Estimates for ideal, clean interfaces

ZnF2(100) (P42/mnm) covered by Sn(101) (I41/amd) was studied in ML-r²SCAN+rVV10 (remark: this method failed a lab check: work of separation), where its work of separation equals 0.42 J/m². Pm-3m LuMg(111) on Pm-3m TiIr3(111) was studied in ML-r²SCAN+rVV10, where its work of separation equals 4.01 J/m². ZrGe2(010) (Cmcm) covered by MoC(10-10) (P-6m2) was studied in ML-r²SCAN+rVV10, where its work of separation equals 3.75 J/m². NdSF(001) (P4/nmm) covered by K(111) (Im-3m) was studied in ML-r²SCAN+rVV10 (remark: this method failed a lab check: work of separation), where its work of separation equals 0.71 J/m². Within ML-r²SCAN+rVV10, YCu5(10-10) (P6/mmm) covered by Cu3Au(110) (Pm-3m) is found to have a work of separation of 3.03 J/m². Ir3Si(110) (I4/mcm) covered by NiAl(110) (Pm-3m) was studied in ML-r²SCAN+rVV10, where its work of separation equals 4.6 J/m². the Cu(111)–Fe2P-type Pd2Si(11−21) interface was studied in ML-r²SCAN+rVV10 (remark: this method has passed no lab check, and failed one on pairs that react), where its work of separation equals 2.85 J/m². Ba3Nb2O8(01-12) (R-3m) covered by ScAl3(110) (Pm-3m) was studied in ML-r²SCAN+rVV10 (remark: this method failed a lab check: work of separation), where its work of separation equals 1.25 J/m². Cr5B3(001) (I4/mcm) covered by Pa(110) (I4/mmm) was studied in ML-r²SCAN+rVV10, where its work of separation equals 5.08 J/m². Within ML-r²SCAN+rVV10, Ga2AsP(001) (P-4m2) [zincblende (100)] covered by HfRu(111) (Pm-3m) (remark: this method failed a lab check: work of separation) is found to have a work of separation of 3.39 J/m². Within ML-r²SCAN+rVV10, R-3m As(0001) on R-3m YOF(0001) (remark: this method failed a lab check: work of separation) is found to have a work of separation of 0.43 J/m². Pm-3m LaZn(111) on P63mc BeO(10-10) was studied in ML-r²SCAN+rVV10 (remark: this method failed a lab check: work of separation), where its work of separation equals 1.22 J/m².